AlNi₂Ca [P6₃/mmc]
functional: ML-r2SCAN meta-GGA
rms Fermi velocity ⟨v_F²⟩^(1/2): 5.8 ×10⁵ m/s